Rough figures, taken from calculations and perturbed at random

approximate DFT-HSE06 run on 4H-SiC, complex formed by vanadium substituting for Si and a missing C atom finished: ε(−/2−) − E_v = 2.29 eV
approximate HSE06 run on wurtzite GaN (P63mc), Mn_Ga-N_i complex finished: defect-pair binding energy for Mn_Ga(-1) + N_i(+1) → Mn_Ga–N_i(0) = 1.7 eV
approximate HSE06 run on wurtzite AlN, nearest-neighbour configuration of the Ca_Al substitutional defect and substitutional Zr on the Al site finished: binding energy (positive if they attract) (Ca_Al(+1) + Zr_Al(+1) → Ca_Al–Zr_Al(+2)) = 0.09 eV
approximate HSE06 run on monoclinic ZrO2, 1NN complex of Ga substituting for Zr with Ge occupying one Zr site finished: binding energy of the -1 complex = 0.81 eV